ZnMo<sub>2</sub>O<sub>7</sub> in #5
functional: ML-DFT-HSE06
predicted energy gap: 4.32 eV